formula & symmetry & functional & hole mass (along c) [m_e] \\
\hline
Rb$_2$RuH$_5$ & No. 123 & ML-r2SCAN & 5.2 \\
FeNbO$_2$F$_4$ & No. 5 & ML-r2SCAN+U & 2.43 \\